Estimates for ideal, clean interfaces

R32 trinickel diselenide (11-20)/Fd-3m calcium pyroniobate (110) | ML-estimated r2SCAN+rVV10 (remark: this method failed a lab check: work of separation) | work of separation 1.04 J/m²
Pm-3m YPd3(110)/Pnma SrGd2O4(001) | ML-estimated r2SCAN+rVV10 (remark: this method failed a lab check: work of separation) | work of separation 1.45 J/m²
P3221 silica(10-10)/R-3m AgScO2(11-20) | ML-estimated r2SCAN+rVV10 | work of separation 2.67 J/m²
Pmmn Cu3Sn(021)/Pnma iridium monosilicide (010) | ML-estimated r2SCAN+rVV10 | work of separation 2.66 J/m²
Hf(0001) on Sn-ended Ti2SnC(0001) (211 MAX structure) | ML-estimated r2SCAN+rVV10 (remark: this method has passed no lab check, and failed one on pairs that react) | work of separation 3.43 J/m²
R-3m SrSn2As2(0001)/Im-3m potassium(111) | ML-estimated r2SCAN+rVV10 | work of separation 0.65 J/m²
Fm-3m calcium(110)/I-42d zinc silicon arsenide (101) | ML-estimated r2SCAN+rVV10 (remark: this method failed a lab check: work of separation) | work of separation 1.94 J/m²
P4/nmm ZrS(001) on P42/mmc PtS(110) | ML-estimated r2SCAN+rVV10 (remark: this method failed a lab check: work of separation) | work of separation 0.98 J/m²
Pnma Pt2Ge3(100) on P4/nmm LaOCl(001) | ML-estimated r2SCAN+rVV10 (remark: this method failed a lab check: work of separation) | work of separation 0.39 J/m²
Pm-3m VRh3(100)/P63mc magnesium telluride (11-20) | ML-estimated r2SCAN+rVV10 (remark: this method failed a lab check: work of separation) | work of separation 2.06 J/m²
P4/mmm titanium aluminide (001)/Fd-3m lanthanum stannate (100) | ML-estimated r2SCAN+rVV10 (remark: this method failed a lab check: work of separation) | work of separation 2.51 J/m²
P4mm barium titanate (100)/P-3m1 lanthanum oxysulfide (01-11) | ML-estimated r2SCAN+rVV10 | work of separation 1.51 J/m²
P213 PdGa(100)/Fm-3m strontium sulfide (100) | ML-estimated r2SCAN+rVV10 (remark: this method failed a lab check: work of separation) | work of separation 0.76 J/m²
Fm-3m Ag(110) on P63/mmc BaAgP(0001) | ML-estimated r2SCAN+rVV10 (remark: this method failed a lab check: work of separation) | work of separation 0.79 J/m²
Pm-3m ErMg(100)/Pm-3m trinickel silicide (100) | ML-estimated r2SCAN+rVV10 | work of separation 3.88 J/m²
Pnma thorium disulfide (001)/R-3m Ca2PI(0001) | ML-estimated r2SCAN+rVV10 | work of separation 0.49 J/m²
R3c zinc metastannate (11-20)/Pnma lanthanum gallate (001) | ML-estimated r2SCAN+rVV10 | work of separation 2.94 J/m²
P63/mmc Co(0001) on Fdd2 Ag2O3(010) | ML-estimated r2SCAN+rVV10 (remark: this method failed a lab check: work of separation) | work of separation 5.56 J/m²
I41/amd yttrium disilicide (001)/I4/mmm K2MgH4(001) | ML-estimated r2SCAN+rVV10 (remark: this method failed a lab check: work of separation) | work of separation 0.46 J/m²
PtCoO2(01−12) with an AgMg(110) overlayer | ML-estimated r2SCAN+rVV10 (remark: this method has passed no lab check, and failed one on pairs that react) | work of separation 2.2 J/m²
Pnma thallium(III) fluoride (101)/Fm-3m potassium iodide (110) | ML-estimated r2SCAN+rVV10 | work of separation 0.54 J/m²
Fm-3m Pt(111) on I4/mmm NbGa3(101) | ML-estimated r2SCAN+rVV10 | work of separation 4.21 J/m²
Fd-3m TiW(100) [bcc (100)]/R-3m boron(01-12) | ML-estimated r2SCAN+rVV10 (remark: this method failed a lab check: work of separation) | work of separation 4.8 J/m²
Pm-3m LiTl(110)/Fm-3m indium monotelluride (100) | ML-estimated r2SCAN+rVV10 | work of separation 0.79 J/m²
Fm-3m titanium carbide (100)/P63/mmc molybdenum diselenide (0001) | ML-estimated r2SCAN+rVV10 (remark: this method failed a lab check: work of separation) | work of separation 0.42 J/m²
P-6m2 niobium nitride (10-12)/Amm2 potassium niobate (100) | ML-estimated r2SCAN+rVV10 (remark: this method failed a lab check: work of separation) | work of separation 1.78 J/m²
Pnma lanthanum yttrium oxide (100)/P4/nmm lead chlorofluoride (001) | ML-estimated r2SCAN+rVV10 | work of separation 0.65 J/m²
Cmcm chromium monoboride (111)/P42/ncm gold(I) bromide (001) | ML-estimated r2SCAN+rVV10 (remark: this method failed a lab check: work of separation) | work of separation 0.49 J/m²
C2/c lithium orthotantalate (001)/F-43m VFeSb(100) | ML-estimated r2SCAN+rVV10 | work of separation 1.22 J/m²
Fm-3m aluminum(111)/P6/mmm niobium diboride (11-20) | ML-estimated r2SCAN+rVV10 | work of separation 2.86 J/m²
Fm-3m Co2FeAl(111)/R-3m strontium nitride bromide (0001) | ML-estimated r2SCAN+rVV10 (remark: this method failed a lab check: work of separation) | work of separation 0.54 J/m²
I4/mmm molybdenum disilicide (001)/Cmcm nickel monoboride (010) | ML-estimated r2SCAN+rVV10 | work of separation 3.15 J/m²